ML-r2SCAN+rVV10 predicts that a tetragonal BaZrN<sub>2</sub> (001)/monoclinic As<sub>2</sub>Te<sub>3</sub> (100) junction (remark: this method failed a lab check) has an ideal work of separation (W<sub>sep</sub>) of 0.51 J/m^2.

ML-r2SCAN+rVV10 predicts that Pm-3m ZrIr3(100) on Pnma SrCaSn(001), fit 2 (remark: this method failed a lab check) has an ideal work of separation (W<sub>sep</sub>) of 2.81 J/m^2.

ML-r2SCAN+rVV10 gives P-3m1 BaMg2Bi2(10-11) on I41/amd TaBO4(100) (remark: this method failed a lab check) an ideal work of separation (W<sub>sep</sub>) of 0.74 J/m^2.

ML-r2SCAN+rVV10 predicts that Fm-3m Ag(111) on I4/m Ga2Te5(121) (remark: this method failed a lab check) has an ideal work of separation (W<sub>sep</sub>) of 1.02 J/m^2.

ML-r2SCAN+rVV10 gives an orthorhombic Sn<sub>2</sub>S<sub>3</sub> (001)/palmierite-type Ba<sub>3</sub>V<sub>2</sub>O<sub>8</sub> (01-12) junction (remark: this method failed a lab check) an ideal work of separation (W<sub>sep</sub>) of 0.48 J/m^2.

ML-r2SCAN+rVV10 predicts that a face-centered cubic Pt (110)/cubic BaS (100) junction (remark: this method failed a lab check) has an ideal work of separation (W<sub>sep</sub>) of 1.75 J/m^2.

ML-r2SCAN+rVV10 predicts that a cubic KMgF<sub>3</sub> (110)/trigonal Te (10-10) junction (remark: this method failed a lab check) has an ideal work of separation (W<sub>sep</sub>) of 0.26 J/m^2.

ML-r2SCAN+rVV10 predicts that P63mc CdSe(11-20) on P31c Ge3N4(10-10) (remark: this method failed a lab check) has an ideal work of separation (W<sub>sep</sub>) of 1.13 J/m^2.

ML-r2SCAN+rVV10 predicts that a tetragonal TaMoN (001)/orthorhombic NdRhO<sub>3</sub> (001) junction (remark: this method failed a lab check) has an ideal work of separation (W<sub>sep</sub>) of 2.83 J/m^2.

ML-r2SCAN+rVV10 gives a delafossite PtCoO<sub>2</sub> (11-20)/ζ-Fe2N-type W<sub>2</sub>C (101) junction (remark: this method failed a lab check) an ideal work of separation (W<sub>sep</sub>) of 3.89 J/m^2.

ML-r2SCAN+rVV10 predicts that a tetragonal InGaAs<sub>2</sub> (100) [zincblende (110)]/cubic CaS (100) junction (remark: this method failed a lab check) has an ideal work of separation (W<sub>sep</sub>) of 0.39 J/m^2.

ML-r2SCAN+rVV10 gives a cubic GaAs (110)/half-Heusler YPtSb (100) junction, coincidence cell 3 (remark: this method failed a lab check) an ideal work of separation (W<sub>sep</sub>) of 1.02 J/m^2.